Within ML-DFT (r2SCAN), a-SiO2/a-HfO2 (oxide layer: 75% Ba + 25% Al) (remark: a learned potential made the glass; this method failed a lab check; the HfO2 is largely crystalline) is found to have a threshold shift of -1.076 V.

The (0 1 0) surface plane of Ba5Mo2N7 (barium molybdenum nitride) (P-1, #2) (from the bulk band edges) was studied in ML-DFT (r2SCAN), where its ionization energy equals 1.72 eV.